Machine-learning estimates, not calculations

cubic V₃Ge (100)/body-centered tetragonal In (001) stack by estimated r2SCAN+rVV10 → ideal work of separation 2.37 J/m^2
P63/mcm Sc5Si3(0001) on P63/mmc V2AlC(0001) by estimated r2SCAN+rVV10 → ideal work of separation 4.21 J/m^2
orthorhombic Fe₃Al₂Si₄ (001)/orthorhombic Na₂PtO₂ (011) stack by estimated r2SCAN+rVV10 (remark: this method failed a lab check: work of separation) → ideal work of separation 1.2 J/m^2
cubic TaN (100)/trigonal CdAs₂O₆ (101̄0) stack by estimated r2SCAN+rVV10 (remark: this method failed a lab check: work of separation) → ideal work of separation 3.61 J/m^2